{"compound": "nickel pernitride", "space_group": "C2/c, No. 15", "system": "P-for-N substitution", "method": "ML-r²SCAN with HSE06 band edges", "remark": "further charges may be stable", "donor ionization energy (+/0) [eV]": 1.39}
{"compound": "Br4Se9", "space_group": "Pca2_1, No. 29", "system": "F-for-Se substitution", "method": "ML-r²SCAN+rVV10 with HSE06 band edges", "remark": "further charges may be stable", "donor ionization energy (+/0) [eV]": 1.26}
{"compound": "MgHgSe2", "space_group": "P-4m2, No. 115", "system": "interstitial H", "method": "ML-r²SCAN+rVV10 with HSE06 band edges", "remark": "further charges may be stable", "donor ionization energy (+/0) [eV]": 0.00}
{"compound": "cadmium telluride", "space_group": "F-43m, No. 216", "system": "Cl-for-Te substitution", "method": "ML-r²SCAN+rVV10 with HSE06 band edges", "remark": "further charges may be stable", "donor ionization energy (+/0) [eV]": 0.00}
{"compound": "Ba2Ga6O11", "space_group": "Pnnm, No. 58", "system": "Pt-for-Ga substitution", "method": "ML-hybrid DFT (HSE06)", "remark": "further charges may be stable", "donor ionization energy (+/0) [eV]": 1.57}
{"compound": "GeTiO4", "space_group": "P-1, No. 2", "system": "Nb-for-Ge substitution", "method": "ML-r²SCAN with HSE06 band edges", "remark": "further charges may be stable", "donor ionization energy (+/0) [eV]": 0.93}
{"compound": "SrAu2O4", "space_group": "I41/a", "system": "F on O's site", "method": "ML-r²SCAN with HSE06 band edges", "remark": "further charges may be stable", "donor ionization energy (+/0) [eV]": 1.33}
{"compound": "SrBi2As2O9", "space_group": "Cmc21", "system": "As vacancy", "method": "ML-hybrid DFT (HSE06)", "remark": "further charges may be stable", "donor ionization energy (+/0) [eV]": 2.97}
{"compound": "CdZn7Se8", "space_group": "F-43m, No. 216", "system": "Sm-for-Cd substitution", "method": "ML-r²SCAN with HSE06 band edges", "remark": "further charges may be stable; 4f levels left out", "donor ionization energy (+/0) [eV]": 0.02}
{"compound": "KCaLaF6", "space_group": "Fmmm", "system": "Hf on K's site", "method": "ML-hybrid DFT (HSE06)", "remark": "further charges may be stable", "donor ionization energy (+/0) [eV]": 1.34}
{"compound": "Ag2InGaTe4", "space_group": "I-4, No. 82", "system": "Al-for-Ga substitution", "method": "ML-hybrid DFT (HSE06)", "remark": "further charges may be stable", "donor ionization energy (+/0) [eV]": 1.42}
{"compound": "Ba3SeO2", "space_group": "Fmm2, No. 42", "system": "Se interstitial", "method": "ML-r²SCAN with HSE06 band edges", "remark": "further charges may be stable", "donor ionization energy (+/0) [eV]": 2.48}
{"compound": "ZnSc2O4 spinel", "system": "Cl-for-O substitution", "method": "ML-hybrid DFT (HSE06)", "remark": "further charges may be stable", "donor ionization energy (+/0) [eV]": 0.03}
{"compound": "La3MnGaS7", "space_group": "P6_3, No. 173", "system": "Cl-for-S substitution", "method": "ML-hybrid DFT (HSE06)", "remark": "further charges may be stable", "donor ionization energy (+/0) [eV]": 0.39}
{"compound": "YEr2O4F", "space_group": "P3_2, No. 145", "system": "Y vacancy", "method": "ML-DD-RSH-CAM", "remark": "further charges may be stable; 4f levels left out", "donor ionization energy (+/0) [eV]": 5.80}
{"compound": "AuAlTe2", "space_group": "Ibam, No. 72", "system": "Si-for-Al substitution", "method": "ML-DD-RSH-CAM", "remark": "further charges may be stable", "donor ionization energy (+/0) [eV]": 0.16}
{"compound": "SrSiN2", "space_group": "Cmce, No. 64", "system": "N vacancy", "method": "ML-r²SCAN with HSE06 band edges", "remark": "further charges may be stable", "donor ionization energy (+/0) [eV]": 1.20}
{"compound": "antimony trioxide", "space_group": "Fdd2, No. 43", "system": "N-for-O substitution", "method": "ML-r²SCAN with HSE06 band edges", "remark": "further charges may be stable", "donor ionization energy (+/0) [eV]": 2.96}
{"compound": "C8H8Cu2N8", "space_group": "P2_1/c, No. 14", "system": "O-for-N substitution", "method": "ML-r²SCAN+rVV10 with HSE06 band edges", "remark": "further charges may be stable", "donor ionization energy (+/0) [eV]": 1.71}
{"compound": "Ba3SeS2", "space_group": "P-3m1, No. 164", "system": "I-for-Se substitution", "method": "ML-r²SCAN with HSE06 band edges", "remark": "further charges may be stable", "donor ionization energy (+/0) [eV]": 0.06}
{"compound": "Cd2Ge2B8As9P3", "space_group": "C2, No. 5", "system": "As vacancy", "method": "ML-hybrid DFT (HSE06)", "remark": "further charges may be stable", "donor ionization energy (+/0) [eV]": 1.25}
{"compound": "iridium monophosphide", "space_group": "P2_13, No. 198", "system": "O-for-P substitution", "method": "ML-r²SCAN with HSE06 band edges", "remark": "further charges may be stable", "donor ionization energy (+/0) [eV]": 0.51}
{"compound": "GeSb2Se4", "space_group": "R3m", "system": "Sb on Ge's site", "method": "ML-hybrid DFT (HSE06)", "remark": "further charges may be stable", "donor ionization energy (+/0) [eV]": 0.00}
{"compound": "RbSmSe2", "space_group": "R-3m, No. 166", "system": "Se vacancy", "method": "ML-DD-RSH-CAM", "remark": "further charges may be stable; 4f levels left out", "donor ionization energy (+/0) [eV]": 0.43}
{"compound": "Si3N4", "space_group": "Fd-3m", "system": "C on N's site", "method": "ML-r²SCAN with HSE06 band edges", "remark": "further charges may be stable", "donor ionization energy (+/0) [eV]": 3.58}
{"compound": "Ba2YGaTe5", "space_group": "Cmc2_1, No. 36", "system": "Ge-for-Ga substitution", "method": "ML-hybrid DFT (HSE06)", "remark": "further charges may be stable", "donor ionization energy (+/0) [eV]": 0.63}
{"compound": "MgCd3O4", "space_group": "Pmn2_1, No. 31", "system": "In-for-Cd substitution", "method": "ML-hybrid DFT (HSE06)", "remark": "further charges may be stable", "donor ionization energy (+/0) [eV]": 0.01}
{"compound": "Ba2In2O5", "space_group": "Ima2", "system": "Sn on In's site", "method": "ML-r²SCAN with HSE06 band edges", "remark": "further charges may be stable", "donor ionization energy (+/0) [eV]": 0.00}
{"compound": "Y2GeTe4", "space_group": "Fd-3m, No. 227", "system": "Ge-on-Te antisite", "method": "ML-DD-RSH-CAM", "remark": "further charges may be stable", "donor ionization energy (+/0) [eV]": 0.82}
{"compound": "CuMg2AlSe4", "space_group": "I-42m, No. 121", "system": "Sr-for-Se substitution", "method": "ML-hybrid DFT (HSE06)", "remark": "further charges may be stable", "donor ionization energy (+/0) [eV]": 0.90}
{"compound": "Ag2GeTe3", "space_group": "Cc, No. 9", "system": "Ag interstitial", "method": "ML-hybrid DFT (HSE06)", "remark": "further charges may be stable", "donor ionization energy (+/0) [eV]": 0.03}
{"compound": "CaRu2O4", "space_group": "I4_1/a, No. 88", "system": "Br-for-O substitution", "method": "ML-hybrid DFT (HSE06)", "remark": "further charges may be stable", "donor ionization energy (+/0) [eV]": 0.65}